Estimated by a model fitted to DFT

| compound | functional | remark | work of separation [J/m²] |
|---|---|---|---|
| cubic La (111)/tetragonal InGaP2 (112) [zincblende (110)] interface | ML-r²SCAN+rVV10 | this method failed a lab check: work of separation | 2.26 |
| P-6m2 ZrTe(10-11) on P63/mmc Dy(10-10) | ML-r²SCAN+rVV10 | - | 2.06 |
| Pm-3n Nb3Sn(111) on P63/mmc AuSn(0001) | ML-r²SCAN+rVV10 | - | 3.41 |
| R32 Ni3Se2(10-11) on Fd-3m ScNi2(111) | ML-r²SCAN+rVV10 | - | 2.97 |
| P63/mmc CuS(0001) on P63/mmc Zr3Al3C5(0001) | ML-r²SCAN+rVV10 | - | 2.44 |
| Nb(110) on LaAlO3(11−20) (rhombohedral perovskite structure) | ML-r²SCAN+rVV10 | this method failed a lab check: a work of adhesion's change between two substrates | 1.96 |
| hexagonal Tm (0001)/hexagonal Ho (0001) interface | ML-r²SCAN+rVV10 | - | 2.53 |
| tetragonal BaTiO3 (110)/tetragonal Mg2NF (101) interface | ML-r²SCAN+rVV10 | - | 1.1 |
| cubic PtIn2 (110)/tetragonal Pt3Ge (112) interface | ML-r²SCAN+rVV10 | - | 2.5 |
| Ca (001) deposited on SrO-terminated cubic perovskite-structured SrTiO3 (001) | ML-r²SCAN+rVV10 | this method failed a lab check: a work of adhesion's change between two substrates | 0.64 |
| cubic TmMg (110)/hexagonal NiSb (10-10) interface | ML-r²SCAN+rVV10 | - | 2.71 |
| hexagonal CoSn (20-21)/cubic HfC (100) interface | ML-r²SCAN+rVV10 | - | 2.02 |
| cubic LaBi (100)/orthorhombic BaGeO3 (001) interface | ML-r²SCAN+rVV10 | this method failed a lab check: work of separation | 0.93 |
| Zr (0001) deposited on ζ-Fe2N-structured W2C (111) | ML-r²SCAN+rVV10 | this method has passed no lab check, and failed one on pairs that react | 4.35 |
| orthorhombic ZrGe2 (021)/cubic Na (110) interface | ML-r²SCAN+rVV10 | - | 1.2 |
| V (110) deposited on Si-terminated W5Si3-structured Mo5Si3 (110) | ML-r²SCAN+rVV10 | this method has passed no lab check, and failed one on pairs that react | 4.87 |